In place of calculations or measurements, all entries below give a machine-learned model's estimate of what the named method would yield. Some random noise has been added.

Evaluating the relaxed separation energy per unit area for the Pb (001)/B-terminated aluminium diboride-structured NbB₂ (0001) interface after the addition of a sheet density of 2.0e14 S atoms per cm² (remark: not checked against measurements) with surrogate DFT-r2SCAN gives 0.68 J/m².
Density functional theory with surrogate DFT-r2SCAN puts the separation energy per unit area (after relaxation, impurity kept on the side that minimizes the energy) for Re (0001) deposited over 6.7e14 atoms/cm² of Cl on CrB-structured VB (111) (remark: not checked against measurements) at 0.52 J/m².
Going by surrogate DFT-r2SCAN, the interfacial work of separation for the interface between Sn (100) and SiO₂ (111) (α-cristobalite type) containing N at 4.8 atoms per nm² (remark: not checked against measurements) should be 0.7 J/m².
If you need the relaxed work of separation (impurity left on the energetically preferred surface) for a layer of Ag (001) on a substrate of FeB-structured HfSi (111) with an amount of Zr equivalent to 0.83 ML sandwiched between them (remark: this method has passed no lab check, and failed one on pairs that react), surrogate r2SCAN+rVV10 gives about 2.7 J/m².
The surrogate DFT-r2SCAN prediction for the work of separation of Al₃Sc (111) on CrB-structured NbB (010) with F impurities at 9.6e14 cm⁻² trapped beneath the film (remark: not checked against measurements) is about 1.24 J/m².
What does surrogate r2SCAN+rVV10 give for the relaxed interfacial work of separation of the AgMg (110)/N-terminated ε-Fe2N-structured Ta₂N (112̄1) boundary decorated with a sheet density of 5.9e14 H atoms per cm² (remark: this method has passed no lab check, and failed one on pairs that react)? 1.4 J/m².
Using surrogate DFT-r2SCAN, we find that the relaxed separation work (lower of the values for leaving the impurity on the film or on the substrate) for the Zn (0001)-on-Ga₂O₃ (100) (β-gallia type) interface carrying 10.4 atoms/nm² of B (remark: not checked against measurements) is 0.33 J/m².
At the surrogate DFT-r2SCAN level, the impurity-modified work of separation for the W (110)/ZrO₂ (110) (polar orthorhombic hafnia type) junction incorporating 5.4 atoms/nm² of Si (remark: not checked against measurements) is 1.2 J/m².
Applied to Sb (0001)/B-terminated aluminium diboride-structured ScB₂ (112̄1) with P impurities at 5.7e14 cm⁻² between film and substrate (remark: this method has passed no lab check, and failed one on pairs that react), surrogate r2SCAN+rVV10 gives the work of separation after relaxation as 0.42 J/m².
For the relaxed work of separation (impurity left on the energetically preferred surface) of Cu (111) in contact with FeSi-structured RhSi (001) across an interface containing 8.0 Al atoms per square nanometre (remark: this method has passed no lab check, and failed one on pairs that react), surrogate r2SCAN+rVV10 yields 2.84 J/m².
For Co (0001) bonded to X1 oxyorthosilicate-structured La₂SiO₅ (100) with 9.5 atoms of O per square nanometre in between (remark: this method failed a lab check: a work of adhesion's change between two substrates), the relaxed separation work (lower of the values for leaving the impurity on the film or on the substrate) expected from surrogate r2SCAN+rVV10 is 0.6 J/m².
System: Bi (0001) deposited over 4.4e14 atoms/cm² of N on anti-CdI2-structured Ta₂C (011̄2) (remark: this method has passed no lab check, and failed one on pairs that react); functional: surrogate r2SCAN+rVV10; work of separation (relaxed, with the impurity staying on whichever surface gives the lower energy): about 1.0 J/m².
Property: interfacial work of separation; system: the Cd (0001)/scheelite-structured BaWO₄ (001) boundary decorated with Zr at a dose of 3.2e14 cm^-2 (remark: this method failed a lab check: a work of adhesion's change between two substrates); surrogate r2SCAN+rVV10 value: 0.8 J/m².
Our surrogate DFT-r2SCAN estimate of the relaxed adhesion energy (work per area to split the interface, minimized over which surface keeps the impurity) for anti-anatase-structured Mo₂N (001) covered first with C at a coverage of 0.33 ML and then with Ag (001) (remark: not checked against measurements) is 0.9 J/m².
Checked the surrogate DFT-r2SCAN relaxed work of separation for GeO₂ (110) (rutile type) coated with Os (0001), with 2.8 atoms of N per square nanometre at the boundary (remark: not checked against measurements) and got 0.8 J/m².
System: the Ag (001)-on-C40-structured TaSi₂ (112̄1) interface carrying 12.2 atoms/nm² of H (remark: not checked against measurements); functional: surrogate DFT-r2SCAN; relaxed separation energy per unit area: 0.95 J/m².
The surrogate r2SCAN+rVV10 prediction for the relaxed film-substrate work of separation of a layer of Ta (110) on a substrate of orthorhombic perovskite-structured YAlO₃ (100) with H at 3.9 atoms per nm² sandwiched between them (remark: this method failed a lab check: a work of adhesion's change between two substrates) is about 1.79 J/m².
The surrogate DFT-r2SCAN prediction for the relaxed work of separation (cost per unit area of detaching the film, with the impurity on the more favourable face) of the Rh (111)/zircon-structured ZrSiO₄ (100) stack with N at 1/4 monolayer coverage between the layers (remark: not checked against measurements) is 0.3 J/m².
